Machine-learning estimates, not calculations

SiC [F-43m], Na migration by the vacancy mechanism, 3C, on Si's site, paired with a vacancy of Si, charge +1
functional: estimated r2SCAN
energy barrier for diffusion (excluding formation): 5.19 eV